## NaAgO (space group I4/mmm)
ML-r2SCAN results
static k value: 6.18

## CaMnPt2O6 (space group P4_2/nmc)
ML-r2SCAN+U, with PBEsol+U's ε∞ results
static k value: 18.1

## Si2GeC3 (space group R3m)
ML-r2SCAN results
static k value: 10.2

## Sr2Hf7O16 (space group R-3)
ML-r2SCAN results
static k value: 17.7